crystal & symmetry & system & theory & surface energy σ [J/m2] \\
\hline
trigonal Ca₂YSnN & P3̄1m, no. 162 & (101̄0) face & ML-PBEsol & 1.06 \\